Estimated by a model fitted to DFT

Calculations on I4₁/amd YSi₂(001) on top of Fm3̄m Na₂Se(111) with ML-r2SCAN+rVV10 (remark: this method failed a lab check: work of separation) yield a work of separation of 0.4 J m-2. Calculations on Pm3̄m CoAl(100) on top of Fd3̄m Ca₂Ta₂O₇(100) with ML-r2SCAN+rVV10 (remark: this method failed a lab check: work of separation) yield a work of separation of 1.4 J m-2. Calculations on I-4 Ti3Ge(110) on Pm-3n Nb3Sn(100) with ML-r2SCAN+rVV10 yield a work of separation of 3.4 J m-2. Calculations on R3m ZrCl₂(0001) on top of P2₁/c Pb₂O₃(101̄) with ML-r2SCAN+rVV10 yield a work of separation of 0.3 J m-2. With ML-r2SCAN+rVV10, we obtain for Cmcm NbB(010) on top of I4/mcm W₅Si₃(100) a work of separation of 3.3 J m-2. With ML-r2SCAN+rVV10, we obtain for P4₂/mnm CrO₂(100) on top of Pm3̄m Cu₃Au(110) a work of separation of 1.9 J m-2. Calculations on P6̄m2 WN(0001) on top of P6₃/mmc Be(101̄1) with ML-r2SCAN+rVV10 yield a work of separation of 5.5 J m-2. Calculations on P4/mmm Ba₂Nb₅O₉(001) on top of Pm3̄m KZnF₃(110) with ML-r2SCAN+rVV10 (remark: this method failed a lab check: work of separation) yield a work of separation of 1 J m-2. With ML-r2SCAN+rVV10, we obtain for I4/mmm NbPd₃(001) on top of I4/mmm SrGa₄(101) a work of separation of 3.2 J m-2. With ML-r2SCAN+rVV10, we obtain for I4/mmm WSi2(001) on P63/mmc Ti3SiC2(0001) a work of separation of 4.7 J m-2. With ML-r2SCAN+rVV10, we obtain for Pm3̄m TiRu(100) on top of Fm3̄m Rh(111) a work of separation of 5.7 J m-2. With ML-r2SCAN+rVV10, we obtain for P6/mmm NbB₂(101̄1) on top of Im3̄m Na(100) a work of separation of 1.2 J m-2. Calculations on P212121 Ag2SiO3(001) on Pa-3 MgTe2(100) with ML-r2SCAN+rVV10 yield a work of separation of 1.1 J m-2. Calculations on Fm3̄m TaN(100) on top of Im3̄m Mo(111) with ML-r2SCAN+rVV10 yield a work of separation of 3.5 J m-2. Calculations on P6₃/mmc TaS₂(0001) on top of R3̄m Ba₃V₂O₈(0001) with ML-r2SCAN+rVV10 (remark: this method failed a lab check: work of separation) yield a work of separation of 0.4 J m-2. With ML-r2SCAN+rVV10, we obtain for Fm3̄m MgS(100) on top of Fm3̄m BaO(100) a work of separation of 0.4 J m-2.